Estimates from a network trained on simulations for materials that may not exist (not simulated directly).

We ran ML-r2SCAN+SOC on CaZnBr4 (P21/c) and found that its r2SCAN gap with the coupling is 4.32 eV.

We ran ML-r²SCAN on monoclinic CaTa₉In₃Ir₂O₈ (#8) and found that its magnetisation is 0.015 T.

When trigonal TlTa₃O₆(UO₃)₂ (#164) is calculated with ML-r²SCAN, the Debye temperature is 359 K.

When NdSeF (P4/nmm) is calculated with ML-r²SCAN, the vibrational free energy (200 K) is 10.3 meV/atom.

When tetragonal CrGa₄Al (#140) is calculated with ML-r²SCAN, the lowest plasma frequency is 2.96 eV.

When rhombohedral K₃H₆TeO₆Cl₃ (#167) is calculated with ML-HSE, the estimated least direct gap is 5.36 eV.

When rhombohedral BiCd₂ScO₆ (#146) is calculated with ML-r2SCAN shifted to the HSE06 gap, the refractive index at 589 nm (across c) is 2.27.

When ThPtRh (P-62m) is calculated with ML-r²SCAN, the volume is 19.8 Å³ per atom.